At the ML-r2SCAN shifted to the HSE06 gap level, Sn₂SrF₆ [C2/c, no. 15] shows a real part of the complex refractive index at 589 nm of 1.78.

According to ML-r2SCAN shifted to the HSE06 gap, NaRb₃H₁₆Br₅F₁₅ [Pc, no. 7] has a real part of the complex refractive index at 589 nm of 1.48.

According to ML-r2SCAN shifted to the HSE06 gap, Ca₂Rb₃H₇ [I4/mmm, no. 139] has a real part of the complex refractive index at 589 nm of 1.71.

According to ML-r2SCAN+rVV10 shifted to the HSE06 gap, LuCuSe2 [Pmn21] has a real part of the complex refractive index at 589 nm of 3.14.

At the ML-r2SCAN+rVV10 shifted to the HSE06 gap level, TlFrTe₅ [Cm, no. 8] shows a real part of the complex refractive index at 589 nm of 4.58.

At the ML-r2SCAN+rVV10 shifted to the HSE06 gap level, C₂F₄LiO₅P [P2₁/c, no. 14] shows a real part of the complex refractive index at 589 nm of 1.48.

At the ML-r2SCAN shifted to the HSE06 gap level, Ru₄Ra₁₁O₂₄ [I4₁/a, no. 88] shows a real part of the complex refractive index at 589 nm of 2.53.

According to ML-r2SCAN shifted to the HSE06 gap, TlCaH2F [P4/mmm] has a real part of the complex refractive index at 589 nm of 2.22.